Machine-learning estimates, not calculations

4H-SiC, Ti_Si substitutional defect in the first coordination shell of one Ti atom in place of a host Si atom by ML-estimated HSE06 (remark: shallow levels aren't counted) → 0/-1 ionization level above the VBM 2.85 eV
zinc-blende SiGe (F-43m), nearest-neighbour configuration of interstitial Cu and the Y-on-Si substitution, an ordered alloy by estimated HSE06 → binding energy for Y_Si(0) + Cu_i(+1) → Y_Si–Cu_i(+1) 0.5 eV
C (Fd-3m), interstitial O diffusion, diamond-cubic, charge -2 by ML-predicted r2SCAN → migration energy 3.18 eV
quartz-type GeO2, Be on the Ge site next to Ca in place of one Ge atom by ML-estimated HSE06 → binding energy of the pair in charge state 0 2.6 eV
monoclinic HfO2, Mo on Hf's site next to interstitial K by estimated HSE06 (remark: shallow levels aren't counted) → transition level above valence band (+1/0) 4.18 eV
wurtzite ZnO, nearest-neighbour pair of one As atom in place of a host Zn atom and the Ga_O substitutional defect by ML-HSE06 (remark: shallow levels aren't counted) → +2/+1 level, VBM-referenced 1.67 eV
monoclinic ZrO2, nearest-neighbor pair of Se substituting for O and Ba replacing a Zr atom by ML-predicted HSE06 → charge-conserving binding energy for Ba_Zr(-2) + Se_O(+2) → Ba_Zr–Se_O(0) 1.74 eV
BN (F-43m), one F atom in place of a host N atom and a single Sn atom replacing B side by side by ML-estimated HSE06 (remark: shallow levels aren't counted) → ε(-1/-2) above the valence band maximum 5.67 eV